# Output of a DFT surrogate for possibly hypothetical materials (not first-principles results)

According to ML-r²SCAN, monoclinic Sr₃Ac₂UN₆ (space group C2/m) has an electron effective mass of 2.47 m_e.